Values estimated by a neural network for known or invented materials (not simulated directly):

When a neutral O vacancy in KMo(AsO4)2 (C2/m) (O-rich) is calculated with ML-r2SCAN+U, the formation energy is 1.83 eV.
When Nb2NiTe (P63/mmc) is calculated with ML-r2SCAN, the shear modulus is 58 GPa.
When the (10-11) surface plane of Y<sub>2</sub>Hg<sub>17</sub> (R-3m) is calculated with ML-r2SCAN, the work function is 4.07 eV.
When InTeSeS glass (atomic ratio In:Te:Se:S = 19:5:13:63) is calculated with ML-r2SCAN with HSE06's shift (remark: a learned potential made the glass; this method failed a lab check), the estimated Tauc gap is 1.58 eV.
We ran ML-r2SCAN on a dilute Ge solute in Sc (P63/mmc) and found that its heat of solution from its element is -1.61 eV.
We ran ML-DD-RSH-CAM on H at an interstitial site in Zn<sub>2</sub>WO<sub>4</sub> (C2/c) (remark: further charges may be stable) and found that its transition level above valence band (0/-1) is 1.77 eV.
We ran ML-r2SCAN on Ni<sub>4</sub>Er<sub>4</sub>Mg (Fmmm) (remark: 4f levels left out) and found that its estimated band gap is 0.00 eV.
When Mg<sub>2</sub>Ti<sub>3</sub>SnO<sub>2</sub> (I4<sub>1</sub>md) is calculated with ML-r2SCAN, the phonon-limited resistivity at 300 K is 63 μΩ cm.